Machine-learning estimates, not calculations

## Cu2O, interstitially diffusing Au in charge state +1, cuprite
ML-HSE06 results
rate-limiting migration barrier: 0.6 eV

## GeO2 (P42/mnm), diffusing In interstitials [+3], rutile
ML-estimated r2SCAN results
migration barrier: 0.68 eV

## zinc-blende ZnTe, C_i in charge state -2
estimated HSE06 results
migration energy: 0.91 eV

## zinc-blende GaP, mobile interstitial N with charge 0
surrogate HSE06 results
migration enthalpy: 1.42 eV